Machine-learning estimates, not calculations

## w-aluminium nitride, complex of an iron-for-aluminum substitution and a manganese-for-aluminum substitution (Fe$_\text{Al}$–Mn$_\text{Al}$)
surrogate HSE06 hybrid DFT results
binding energy of the complex (Fe$_\text{Al}^{0}$ + Mn$_\text{Al}^{0}$ -> (Fe$_\text{Al}$–Mn$_\text{Al}$)$^{0}$, isolated defects minus complex): 0.23 eV

## anatase (titanium(IV) oxide), complex of a sodium-for-titanium substitution and a selenium-for-oxygen substitution (Na$_\text{Ti}$–Se$_\text{O}$)
estimated HSE06 hybrid DFT results
binding energy of the complex (Na$_\text{Ti}^{-}$ + Se$_\text{O}^{4+}$ -> (Na$_\text{Ti}$–Se$_\text{O}$)$^{3+}$, isolated defects minus complex): 2.85 eV

## 4H-SiC (P63mc), Te on C's site next to interstitial C
ML-HSE06 hybrid DFT results
binding energy of the complex (Te$_\text{C}^{2+}$ + C$_\text{i}^{0}$ -> (Te$_\text{C}$–C$_\text{i}$)$^{2+}$, isolated defects minus complex): 0.15 eV

## monoclinic HfO2 (P21/c), Be on Hf's site next to La on Hf's site
ML-predicted HSE06 hybrid DFT results
binding energy of the complex (E$_{F}$ at midgap, isolated defects minus complex): 0.28 eV

## 2H-WS2 (P63/mmc), Fe on W's site next to interstitial Cr
ML-predicted HSE06 hybrid DFT results
binding energy of the complex (Fe$_\text{W}^{2-}$ + Cr$_\text{i}^{2+}$ -> (Fe$_\text{W}$–Cr$_\text{i}$)$^{0}$, isolated defects minus complex): 2.36 eV

## zircon (ZrSiO$_{4}$), complex of an aluminum-for-silicon substitution and an indium-for-zirconium substitution (Al$_\text{Si}$–In$_\text{Zr}$)
ML-predicted HSE06 hybrid DFT results
binding energy of the complex (Al$_\text{Si}^{0}$ + In$_\text{Zr}^{-}$ -> (Al$_\text{Si}$–In$_\text{Zr}$)$^{-}$, isolated defects minus complex): 0.25 eV

## diamond-cubic Ge (Fd-3m), Te on Ge's site next to interstitial Na
ML-estimated HSE06 hybrid DFT results
binding energy of the complex (Te$_\text{Ge}^{2+}$ + Na$_\text{i}^{+}$ -> (Te$_\text{Ge}$–Na$_\text{i}$)$^{3+}$, isolated defects minus complex): -0.54 eV

## wurtzite gallium mononitride (No. 186), complex of a titanium-for-gallium substitution and interstitial beryllium (Ti$_\text{Ga}$–Be$_\text{i}$)
estimated HSE06 hybrid DFT results
binding energy of the complex (neutral defects, isolated defects minus complex): 0.68 eV

## h-boron nitride (No. 194), complex of a fluorine-for-nitrogen substitution and an antimony-for-boron substitution (F$_\text{N}$–Sb$_\text{B}$)
ML-predicted HSE06 hybrid DFT results
binding energy of the complex (neutral defects, isolated defects minus complex): 3.75 eV

## 2H-tungsten(IV) selenide, complex of a magnesium-for-tungsten substitution and a tantalum-for-tungsten substitution (Mg$_\text{W}$–Ta$_\text{W}$)
ML-predicted HSE06 hybrid DFT results
binding energy of the complex (Mg$_\text{W}^{-}$ + Ta$_\text{W}^{-}$ -> (Mg$_\text{W}$–Ta$_\text{W}$)$^{2-}$, isolated defects minus complex): -0.26 eV

## 2H-MoS2 (P63/mmc), Sb on Mo's site next to a vacancy of S
ML-estimated HSE06 hybrid DFT results
binding energy of the complex (E$_{F}$ at the VBM, isolated defects minus complex): 0.39 eV

## rhombohedral perovskite lanthanum aluminium oxide, complex of a copper-for-aluminum substitution and a strontium-for-lanthanum substitution (Cu$_\text{Al}$–Sr$_\text{La}$)
surrogate HSE06 hybrid DFT results
binding energy of the complex (E$_{F}$ at midgap, isolated defects minus complex): -0.08 eV

## CuAu-type InGaAs$_{2}$, complex of a silicon-for-gallium substitution and interstitial chlorine (Si$_\text{Ga}$–Cl$_\text{i}$), chemically ordered alloy
ML-HSE06 hybrid DFT results
binding energy of the complex (Si$_\text{Ga}^{+}$ + Cl$_\text{i}^{-}$ -> (Si$_\text{Ga}$–Cl$_\text{i}$)$^{0}$, isolated defects minus complex): 0.56 eV

## zinc-blende gallium monoarsenide, complex of a sulfur-for-arsenic substitution and an antimony-for-gallium substitution (S$_\text{As}$–Sb$_\text{Ga}$)
surrogate HSE06 hybrid DFT results
binding energy of the complex (neutral defects, isolated defects minus complex): 0.37 eV

## zinc-blende ZnSe (F-43m), B on Zn's site next to Br on Se's site
ML-HSE06 hybrid DFT results
binding energy of the complex (B$_\text{Zn}^{+}$ + Br$_\text{Se}^{+}$ -> (B$_\text{Zn}$–Br$_\text{Se}$)$^{2+}$, isolated defects minus complex): -0.34 eV

## α-tin(II) oxide, complex of a silicon-for-tin substitution and a tin vacancy defect (Si$_\text{Sn}$–Vac$_\text{Sn}$)
ML-estimated HSE06 hybrid DFT results
binding energy of the complex (Si$_\text{Sn}^{0}$ + Vac$_\text{Sn}^{2-}$ + h⁺ -> (Si$_\text{Sn}$–Vac$_\text{Sn}$)$^{-}$, isolated defects minus complex): 0.4 eV

## rutile tin(IV) oxide, complex of a beryllium-for-tin substitution and a carbon-for-oxygen substitution (Be$_\text{Sn}$–C$_\text{O}$)
ML-predicted HSE06 hybrid DFT results
binding energy of the complex (Be$_\text{Sn}^{0}$ + C$_\text{O}^{4+}$ -> (Be$_\text{Sn}$–C$_\text{O}$)$^{4+}$, isolated defects minus complex): 6.06 eV

## quartz-type germanium(IV) oxide, complex of an indium-for-germanium substitution and a sulfur-for-oxygen substitution (In$_\text{Ge}$–S$_\text{O}$)
ML-estimated HSE06 hybrid DFT results
binding energy of the complex (E$_{F}$ at midgap, isolated defects minus complex): 0.35 eV

## β-Si3N4 (P63/m), Zr on Si's site next to interstitial H
estimated HSE06 hybrid DFT results
binding energy of the complex (Zr$_\text{Si}^{2-}$ + H$_\text{i}^{-}$ -> (Zr$_\text{Si}$–H$_\text{i}$)$^{3-}$, isolated defects minus complex): -0.15 eV

## magnesium monoxide (No. 225), complex of a selenium-for-oxygen substitution and interstitial hydrogen (Se$_\text{O}$–H$_\text{i}$)
ML-predicted HSE06 hybrid DFT results
binding energy of the complex (Se$_\text{O}^{+}$ + H$_\text{i}^{+}$ -> (Se$_\text{O}$–H$_\text{i}$)$^{2+}$, isolated defects minus complex): -0.1 eV

## zinc-blende aluminium arsenide (No. 216), complex of a boron-for-aluminum substitution and a carbon-for-aluminum substitution (B$_\text{Al}$–C$_\text{Al}$)
ML-predicted HSE06 hybrid DFT results
binding energy of the complex (neutral defects, isolated defects minus complex): 0.07 eV

## C-type scandium sesquioxide, complex of a carbon-for-scandium substitution and a zinc-for-scandium substitution (C$_\text{Sc}$–Zn$_\text{Sc}$)
ML-estimated HSE06 hybrid DFT results
binding energy of the complex (C$_\text{Sc}^{2+}$ + Zn$_\text{Sc}^{+}$ -> (C$_\text{Sc}$–Zn$_\text{Sc}$)$^{3+}$, isolated defects minus complex): 0.64 eV

## β-gallium sesquioxide, complex of a magnesium-for-gallium substitution and a sodium-for-gallium substitution (Mg$_\text{Ga}$–Na$_\text{Ga}$)
estimated HSE06 hybrid DFT results
binding energy of the complex (Fermi level at the host's own trapped hole's level, isolated defects minus complex): 0.74 eV

## alpha-aluminum(III) oxide, complex of a lithium-for-aluminum substitution and an antimony-for-aluminum substitution (Li$_\text{Al}$–Sb$_\text{Al}$)
estimated HSE06 hybrid DFT results
binding energy of the complex (Li$_\text{Al}^{-}$ + Sb$_\text{Al}^{2+}$ -> (Li$_\text{Al}$–Sb$_\text{Al}$)$^{+}$, isolated defects minus complex): 1.38 eV

## hexagonal La2O3 (P-3m1), Ga on O's site next to Zn on La's site
ML-HSE06 hybrid DFT results
binding energy of the complex (Ga$_\text{O}^{5+}$ + Zn$_\text{La}^{-}$ -> (Ga$_\text{O}$–Zn$_\text{La}$)$^{4+}$, isolated defects minus complex): 2.57 eV

## zinc-blende CdTe (F-43m), W on Cd's site next to interstitial Li
ML-HSE06 hybrid DFT results
binding energy of the complex (E$_{F}$ at midgap, isolated defects minus complex): -0.1 eV

## indium gallium zinc oxide (No. 10), complex of an yttrium-for-zinc substitution and interstitial nitrogen (Y$_\text{Zn}$–N$_\text{i}$), chemically ordered alloy
surrogate HSE06 hybrid DFT results
binding energy of the complex (neutral defects, isolated defects minus complex): 1.58 eV

## zinc-blende SiGe (F-43m), vacancy of Ge next to interstitial K, an ordered alloy
estimated HSE06 hybrid DFT results
binding energy of the complex (E$_{F}$ at the CBM, isolated defects minus complex): 1.83 eV

## monoclinic zirconium(IV) oxide, complex of a tungsten-for-zirconium substitution and interstitial fluorine (W$_\text{Zr}$–F$_\text{i}$)
ML-HSE06 hybrid DFT results
binding energy of the complex (Fermi level at the host's own trapped hole's level, isolated defects minus complex): -0.35 eV

## bixbyite diindium trioxide (No. 206), complex of a bromine-for-oxygen substitution and interstitial lithium (Br$_\text{O}$–Li$_\text{i}$)
ML-estimated HSE06 hybrid DFT results
binding energy of the complex (E$_{F}$ at the CBM, isolated defects minus complex): -0.23 eV

## cubic yttrium sesquioxide, complex of a carbon-for-oxygen substitution and an yttrium vacancy defect (C$_\text{O}$–Vac$_\text{Y}$)
ML-estimated HSE06 hybrid DFT results
binding energy of the complex (C$_\text{O}^{6+}$ + Vac$_\text{Y}^{-}$ -> (C$_\text{O}$–Vac$_\text{Y}$)$^{5+}$, isolated defects minus complex): 5.54 eV

## quartz (silicon(IV) oxide) (No. 154), complex of a hafnium-for-silicon substitution and interstitial chromium (Hf$_\text{Si}$–Cr$_\text{i}$)
ML-HSE06 hybrid DFT results
binding energy of the complex (Hf$_\text{Si}^{0}$ + Cr$_\text{i}^{-}$ -> (Hf$_\text{Si}$–Cr$_\text{i}$)$^{-}$, isolated defects minus complex): 0.97 eV